{"formula": "Ga", "sg": "R-3m", "case": "dilute Fe solute", "xc": "ML-r2SCAN+rVV10", "enthalpy of dissolution of the solute from its elemental form [eV]": 0.74}
{"formula": "Au (gold)", "sg": "Fd-3m", "case": "dilute Ag impurity", "xc": "ML-DFT-r2SCAN", "enthalpy of dissolution of the solute from its elemental form [eV]": -0.18}
{"formula": "Cr₈O", "sg": "Pca2₁", "xc": "ML-r2SCAN+D4", "bulk modulus K [GPa]": 99}
{"formula": "SrSb₂B₂O₇ (01-12)", "sg": "R32", "xc": "ML-DFT-r2SCAN", "ionization potential [eV]": 6.09}